Estimates, from a fitted model

Table. ML-estimated shear modulus [GPa].
AlLaPd4 is 47.1
Ag7In3Tb3 is 29.8
Ti0.97Ga0.03 is 46.6
Co0.6Os0.4 is 145
NbNi2 (space group P6/mmm, No. 191) is 80
Ba3Ge3H2O10 is 29.0
NdS3 is 30.8
RuSnYb is 42.4
Ca2MoNiO6 is 71
SrMnI2Br2 is 9.1
C4GeHf6Si is 127
Mn2.43Fe0.47Ca0.06Sr0.06Al1.98Si3O12 is 97
F15KMg3Sn2 is 31.5
H3KO2 is 12.4
GeS4 is 9.1
B2GaMo5 is 134
Al3NbO12PSb is 47.5
Cr2GeO is 63
NaAlTi3O8 is 58
Fe2O8SbTa is 98
CoSbSr is 30.0
Mg3Sb1.98Te0.02 is 15.4
Ge2MgTm2 (space group P4/mbm, No. 127) is 59
Fe2.925Ca0.081Mg0.069Al1.9Si2.96Ge0.04O12 (space group Ia-3d, No. 230) is 94
O7Tb2Zr2 is 91
B2Ga2O9Sc2 (space group Pbam, No. 55) is 91
Ca5Fe2S3O16 is 35.1
Si0.67B0.015Ge0.33C1.017 is 178
Eu0.9Ca0.1 is 8.7
CrCu is 69
PSb is 28.2
Hf0.92Lu0.08In0.99 is 56